Estimated by a model fitted to DFT

C-type Y2O3, H_i-H_i complex by estimated HSE06 (remark: shallow levels aren't counted) -> transition level above valence band (+2/0) 2.93 eV